Within ML-r2SCAN, La2PtSi (space group Amm2) is found to have a lowest plasmon of 12.4 eV. Within ML-r2SCAN, MnNi5S (space group R3) is found to have a vibrational free energy (100 K) of 35.8 meV/atom. Sc3S4 (space group R-3m) was studied in ML-r2SCAN+rVV10, where its lowest plasma frequency equals 0.54 eV. Te7Mg8As9 (space group Pm) was studied in ML-r2SCAN+rVV10, where its magnetic moment equals 0.000 μB/atom. Sc4CaP2 (space group Cmcm) was studied in ML-r2SCAN, where its width of hyperbolic range equals 0.000 eV. Ca2BiInO6 (space group R-3) was studied in ML-r2SCAN, where its Debye temperature of the mean phonon frequency equals 581 K. AuCsAl2S4 (space group Pna21) (at 300 K) was studied in ML-r2SCAN, where its median free path (heat carriers) equals 2.59 nm. TiAu3Cu2 (space group P63/mmc) was studied in ML-r2SCAN, where its Poisson ratio equals 0.385. Within ML-r2SCAN+rVV10, FrMgP (space group P4/nmm) is found to have a hole mass (in the ab plane) of 0.63 m_e. Tb2Se2S (space group R-3m) was studied in ML-HSE06+D3, where its volume equals 25.2 Å³/atom. CaGe2 on c-BN(001) was studied in ML-r2SCAN with HSE06 band edges (remark: this method failed a lab check), where its hole barrier equals 2.61 eV. LiMn10O20 (space group C2/c) was studied in ML-r2SCAN+U shifted to the HSE06 gap, where its predicted onset above band gap equals 0.190 eV.